Estimates, from a fitted model

Columns: ML-estimated Young's modulus [GPa]; ML-estimated Debye θ [K]; ML-estimated heat of formation [eV/atom]
Fe$_{3.35}$Ge$_{0.65}$K$_{0.95}$ = 79 280 0.02
MgCe$_2$PtO$_5$ = 175 380 -2.96
W$_3$(PO$_4$)$_2$ = 140 360 -2.09
BaH$_6$Zr$_6$N$_4$ = 184 450 -1.21
Sr$_3$Mg$_2$ = 23.5 200 -0.06
Sn$_2$Ti$_4$SiC$_3$ = 217 500 -0.68